Machine-learning estimates, not calculations

NiMnSb(100) [F-43m] with a CoPt(001) [P4/mmm] overlayer; estimated r2SCAN+rVV10; ideal work of separation 3.96 J/m²
WC(10-10) [P-6m2] with a PtSb(10-10) [P6_3/mmc] overlayer; estimated r2SCAN+rVV10; ideal work of separation 1.52 J/m²
LiNbO2(0001) [P6_3/mmc] with a GaF3(01-12) [R-3c] overlayer; estimated r2SCAN+rVV10; ideal work of separation 1.15 J/m²
Li2CeP2(0001) [P-3m1] with a FeNi3(111) [Pm-3m] overlayer; estimated r2SCAN+rVV10 (remark: this method failed a lab check: work of separation); ideal work of separation 2 J/m²
BiPO4(10-10) [P3_121] with a GaAs(110) [F-43m] overlayer; estimated r2SCAN+rVV10; ideal work of separation 0.34 J/m²
AlSb(100) [F-43m] with a Pd3Sn(100) [Pm-3m] overlayer; estimated r2SCAN+rVV10 (remark: this method failed a lab check: work of separation); ideal work of separation 2.8 J/m²
P6/mmm YbSi2(10-11) on Fm-3m Ir(111); estimated r2SCAN+rVV10; ideal work of separation 3.77 J/m²
P4/mmm FePd(101) on Fm-3m Al(100); estimated r2SCAN+rVV10; ideal work of separation 3.73 J/m²